Machine-learning estimates, not calculations

ML-predicted r²SCAN predicts that Ta migration by the vacancy mechanism in CdTe (F-43m) (zinc-blende, on Cd's site, paired with a vacancy of Cd, charge 0) has a migration barrier of 1.43 eV.